Values estimated by a neural network for possibly hypothetical materials (not simulated directly)

Y2Ag2O2TeS in P-1 was studied in ML-r2SCAN, where its low-frequency dielectric constant equals 19.6.
FeSb2Se4 in Pnma was studied in ML-r²SCAN and HSE06, where its low-frequency dielectric constant equals 38.5.
CsKLiBiO3 in P21/m was studied in ML-r2SCAN, where its low-frequency dielectric constant equals 8.6.
BaNaInSi4S2O9 in P21/m was studied in ML-r2SCAN, where its low-frequency dielectric constant equals 8.8.
Within ML-r²SCAN0, Fr2PbF6 in P-3m1 is found to have a low-frequency dielectric constant of 6.7.
SrRhN3 in C2/m was studied in ML-r²SCAN and HSE06, where its low-frequency dielectric constant equals 11.9.
In2SbP in I-42d was studied in ML-r²SCAN and r²SCAN+rVV10, where its low-frequency dielectric constant equals 15.2.
SrCa3O4 in C2/c was studied in ML-r2SCAN, where its low-frequency dielectric constant equals 15.3.
Within ML-r²SCAN and r²SCAN+rVV10, RbHoCdTe3 in P-1 is found to have a low-frequency dielectric constant of 11.5.
Within ML-r²SCAN+U and HSE06, K4RbMn4Cl3O8 in P1 is found to have a low-frequency dielectric constant of 8.5.
Y2CrTeO8 in Cmmm was studied in ML-r²SCAN and HSE06, where its low-frequency dielectric constant equals 17.6.
Cs2LiAsO4 in P63 was studied in ML-r2SCAN, where its low-frequency dielectric constant equals 7.6.